Calculated results with some random noise added

Formula	Symmetry	System	Method	Remark	Result
HfO2	Pca21	C on O's site next to Sr on Hf's site	approximate HSE06	-	pair binding energy (C_O²⁻ + Sr_Hf²⁻ ⇌ (C_O-Sr_Hf)⁴⁻, energy released on pairing) -1.75 eV
Ge	-	O–F complex (Oᵢ–Fᵢ)	approximate HSE06	-	pair binding energy (Fermi level at the conduction band minimum, energy released on pairing) 0.57 eV
AlAs	-	vacancy–O complex (V_As–O_As)	approximate HSE06	the host may rearrange around O_As–v_As(-1); O_As–v_As can rearrange into a lower defect	pair binding energy (Fermi level at the conduction band minimum, energy released on pairing) 0.41 eV
corundum (Al₂O₃)	-	vacancy–Ga complex (V_O–Ga_Al)	approximate HSE06	-	pair binding energy (Ga_Al⁰ + V_O²⁺ ⇌ (Ga_Al-V_O)²⁺, energy released on pairing) 0.4 eV